Rough figures, taken from calculations and perturbed at random

Calculations on Y_La-V_O in hexagonal La2O3 with approximate HSE yield a binding energy E_b (positive = bound) for Y_La^0 + V_O^+ -> (Y_La–V_O)^+ of -0.07 eV. With approximate HSE, we obtain for In_Ga-Li_Ga in hexagonal GaN a binding energy E_b (positive = bound) for In_Ga^0 + Li_Ga^0 -> (In_Ga–Li_Ga)^0 of 0.04 eV. Calculations on Al_Si-S_O in low quartz (SiO2) with approximate HSE yield a binding energy E_b (positive = bound) for Al_Si^- + S_O^0 -> (Al_Si–S_O)^- of 0.33 eV. With approximate HSE, we obtain for Si_Hf-Zr_Hf in HfO2 (hafnium oxide) in Pca2_1, orthorhombic a binding energy E_b (positive = bound) for Si_Hf^2- + Zr_Hf^0 -> (Si_Hf–Zr_Hf)^2- of 0.25 eV. With approximate HSE, we obtain for Zn_Ga-H_i in monoclinic Ga2O3 a binding energy E_b (positive = bound) for Zn_Ga^0 + H_i^+ -> (Zn_Ga–H_i)^+ of -0.05 eV. With approximate HSE, we obtain for Al on Si's site next to B on Si's site in HfSiO4 in I41/amd (remark: Al_Si–B_Si can rearrange into a lower defect) a binding energy E_b (positive = bound) for neutral pair from neutral constituents of 0.29 eV. Calculations on Y on Ti's site next to a vacancy of O in anatase TiO2 in I41/amd with approximate HSE yield a binding energy E_b (positive = bound) for Y_Ti^0 + V_O^2+ -> (Y_Ti–V_O)^2+ of -0.01 eV. With approximate HSE, we obtain for Sc_Hf-Ti_Hf in HfZrO4 (hafnium zirconium oxide) in Pc, monoclinic (atomically ordered alloy) a binding energy E_b (positive = bound) for Sc_Hf^- + Ti_Hf^2- -> (Sc_Hf–Ti_Hf)^3- of -0.44 eV. Calculations on F on O's site next to F on O's site in InGaZnO4 in P2/m (an ordered alloy) with approximate HSE yield a binding energy E_b (positive = bound) for E_F at the VBM of -0.1 eV. With approximate HSE, we obtain for F_O-V_O in rutile SnO2 a binding energy E_b (positive = bound) for F_O^+ + V_O^2+ -> (F_O–V_O)^3+ of -0.64 eV. Calculations on N_P-Si_In in cubic InP in F-43m, cubic with approximate HSE yield a binding energy E_b (positive = bound) for N_P^0 + Si_In^+ -> (N_P–Si_In)^+ of 0.2 eV. With approximate HSE, we obtain for B_Si-C_N in beta-Si3N4 a binding energy E_b (positive = bound) for B_Si^- + C_N^0 -> (B_Si–C_N)^- of 0.31 eV. Calculations on Sn_In-F_i in bixbyite In2O3 in Ia-3, cubic with approximate HSE (remark: Sn_In–F_i(+1) is lower with its parts further apart; F_i can rearrange into a lower defect) yield a binding energy E_b (positive = bound) for Sn_In^+ + F_i^0 -> (Sn_In–F_i)^+ of -0.27 eV. With approximate HSE, we obtain for V_F-V_F in CaF2 (calcium fluoride) in Fm-3m, cubic a binding energy E_b (positive = bound) for E_F at the CBM of -0.74 eV. Calculations on N on Se's site next to a vacancy of W in 2H-WSe2 in P63/mmc with approximate HSE (remark: N_Se–v_W(0) is lower with its parts further apart) yield a binding energy E_b (positive = bound) for neutral pair from neutral constituents of -0.75 eV. Calculations on N_O-Si_Zr in monoclinic ZrO2 in P2_1/c, monoclinic with approximate HSE yield a binding energy E_b (positive = bound) for neutral pair from neutral constituents of 1.15 eV. Calculations on Pt on Si's site next to Te on Si's site in diamond cubic Si in Fd-3m with approximate HSE yield a binding energy E_b (positive = bound) for E_F at midgap of 1.01 eV. Calculations on Be on Al's site next to Ga on Al's site in wurtzite AlN in P63mc with approximate HSE yield a binding energy E_b (positive = bound) for Be_Al^- + Ga_Al^0 -> (Be_Al–Ga_Al)^- of 0.27 eV. Calculations on Sr_La-Sr_La in rhombohedral LaAlO3 in R-3c, rhombohedral with approximate HSE yield a binding energy E_b (positive = bound) for Sr_La^- + Sr_La^- -> (Sr_La–Sr_La)^2- of 0.11 eV. Calculations on N_Ge-O_i in diamond-cubic Ge with approximate HSE yield a binding energy E_b (positive = bound) for neutral pair from neutral constituents of 1.14 eV. With approximate HSE, we obtain for a vacancy of O next to interstitial H in cubic Y2O3 in Ia-3 a binding energy E_b (positive = bound) for V_O^0 + H_i^- -> (V_O–H_i)^- of 0.28 eV. Calculations on In_Ga-O_As in zinc-blende GaAs in F-43m, cubic with approximate HSE (remark: the host may rearrange around O_As(-1)) yield a binding energy E_b (positive = bound) for In_Ga^0 + O_As^- -> (In_Ga–O_As)^- of 0.82 eV. Calculations on Y_Al-Zr_Al in alpha-Al2O3 with approximate HSE yield a binding energy E_b (positive = bound) for Y_Al^0 + Zr_Al^- -> (Y_Al–Zr_Al)^- of 0.63 eV. With approximate HSE, we obtain for Si_B-V_N in h-BN a binding energy E_b (positive = bound) for Si_B^+ + V_N^+ -> (Si_B–V_N)^2+ of 0.88 eV. With approximate HSE, we obtain for Li_Be-H_i in α-BeO a binding energy E_b (positive = bound) for Li_Be^- + H_i^+ -> (Li_Be–H_i)^0 of 0.99 eV. With approximate HSE, we obtain for C_Si-O_C in 4H-SiC a binding energy E_b (positive = bound) for E_F at midgap of 1.32 eV. With approximate HSE, we obtain for F_O-Sn_Zn in zincite (ZnO) a binding energy E_b (positive = bound) for neutral pair from neutral constituents of 0.82 eV. Calculations on Y on Zr's site next to Y on Zr's site in ZrSiO4 in I41/amd with approximate HSE yield a binding energy E_b (positive = bound) for Y_Zr^0 + Y_Zr^0 -> (Y_Zr–Y_Zr)^0 of 0.24 eV. Calculations on Al_Ge-Si_Ge in alpha-quartz GeO2 in P3_121, trigonal with approximate HSE yield a binding energy E_b (positive = bound) for Al_Ge^0 + Si_Ge^0 -> (Al_Ge–Si_Ge)^0 of -0.38 eV. Calculations on S_As-V_In in CuAu-I ordered InGaAs2 (atomically ordered alloy) with approximate HSE (remark: v_In can rearrange into a lower defect) yield a binding energy E_b (positive = bound) for S_As^+ + V_In^2- -> (S_As–V_In)^- of 0.65 eV. With approximate HSE, we obtain for In_Sn-K_Sn in α-SnO in P4/nmm, tetragonal a binding energy E_b (positive = bound) for neutral pair from neutral constituents of 0.1 eV. With approximate HSE, we obtain for Sn_Ge-H_i in zinc-blende SiGe (atomically ordered alloy) (remark: Sn_Ge–H_i(+1) can rearrange into a lower defect; Sn_Ge(0) can rearrange into a lower defect) a binding energy E_b (positive = bound) for Sn_Ge^0 + H_i^+ -> (Sn_Ge–H_i)^+ of 0.1 eV.